Values estimated by a neural network (not simulated directly):

When LiHgN (space group F-43m) is calculated with ML-DFT (r2SCAN), the hole polaron binding is 30 meV.
When NaCa5Mn5CdS14 (space group P2) is calculated with ML-DFT (r2SCAN), the hole polaron binding is 68 meV.
We ran ML-DFT (r2SCAN) on Ca6Er4Bi6Ru4O29 (space group P2_1/m, monoclinic) and found that its hole polaron binding is 167 meV.
We ran ML-r2SCAN+rVV10 and r2SCAN on Cs2NaInAs2 (space group Ibam, orthorhombic) and found that its hole polaron binding is 38 meV.
We ran ML-DFT (r2SCAN) on NaCaP3O9 (space group P-1) and found that its hole polaron binding is 490 meV.
When ZnGaBTe2Se2 (space group P1, triclinic) is calculated with ML-r2SCAN+rVV10 and r2SCAN, the hole polaron binding is 14.3 meV.
When NaCuZrS3 (space group Cmcm, orthorhombic) is calculated with ML-DFT (r2SCAN), the hole polaron binding is 69 meV.
When ordered Cs1.5K0.5Ca3InBi3 (space group P-1, triclinic) is calculated with ML-r2SCAN+rVV10 and r2SCAN, the hole polaron binding is 25.7 meV.
When Lu2Zn3MoAu2O9 (space group R-3m, rhombohedral) is calculated with ML-DFT (r2SCAN), the hole polaron binding is 120 meV.
We ran ML-DFT (r2SCAN) on BaSiN2 (space group Cmce, orthorhombic) and found that its hole polaron binding is 142 meV.
When LaCoInO5 (space group P21/c) is calculated with ML-DFT (r2SCAN), the hole polaron binding is 171 meV.
When NaLiYAuS3 (space group P2_12_12_1, orthorhombic) is calculated with ML-DFT (r2SCAN), the hole polaron binding is 81 meV.
We ran ML-r2SCAN+rVV10 and r2SCAN on BaYAlS5 (space group I4/m, tetragonal) and found that its hole polaron binding is 74 meV.
We ran ML-DFT (r2SCAN) on ZnAlGaTeS3 (space group P1) and found that its hole polaron binding is 45 meV.
We ran ML-DFT (r2SCAN) on CdTm2S4 (space group Pnma, orthorhombic) and found that its hole polaron binding is 71 meV.
When ZnInAlTeS3 (space group P1) is calculated with ML-r2SCAN+rVV10 and r2SCAN, the hole polaron binding is 41 meV.
When LiTlB2S7 (space group C2/c, monoclinic) is calculated with ML-DFT (r2SCAN), the hole polaron binding is 67 meV.
When Sr4GeSe5 (space group I4, tetragonal) is calculated with ML-r2SCAN+rVV10 and r2SCAN, the hole polaron binding is 84 meV.
We ran ML-DFT (r2SCAN) on ordered Ba0.5Ca0.5TiN2 (space group P4mm, tetragonal) and found that its hole polaron binding is 93 meV.
We ran ML-r2SCAN+U on ZnNiPt2O6 (space group Cmmm, orthorhombic) and found that its hole polaron binding is 45 meV.
We ran ML-r2SCAN+rVV10 and r2SCAN on Mg2Zn5CrSi3SN10 (space group P-1, triclinic) and found that its hole polaron binding is 119 meV.
We ran ML-r2SCAN+rVV10 and r2SCAN on Cs2BaPbBr6 (space group P21/c) and found that its hole polaron binding is 114 meV.
When ordered AgGaSe0.5S1.5 (space group C2, monoclinic) is calculated with ML-DFT (r2SCAN), the hole polaron binding is 25.8 meV.
We ran ML-DFT (r2SCAN) on NaBa4B3N6 (space group Im-3m, cubic) and found that its hole polaron binding is 155 meV.